Estimates for ideal, clean interfaces

ML-estimated r²SCAN+rVV10 gives InSb (110)/Cu2CdSnTe4 (101) an ideal work of separation of 0.74 J/m2. ML-estimated r²SCAN+rVV10 gives Pd2Si (0001)/YOF (01-12) (remark: this method failed a lab check: work of separation) an ideal work of separation of 0.94 J/m2.